Approximate values from a learned model for materials that may not exist (not calculations)

Calculations on single-layer BiOCl contacted by CoSi₂(111) with ML-r²SCAN+rVV10 yield an energy per unit area to separate the interface into unrelaxed slabs of 0.26 J m⁻².